Values estimated by a neural network (not first-principles results):

Compound & Space group & Method & r2SCAN band gap before spin-orbit correction [eV] \\
\hline
BaSrAg$_2$Bi$_2$Se$_6$ & Pnma, orthorhombic & ML-DFT (r2SCAN) & 1.01 \\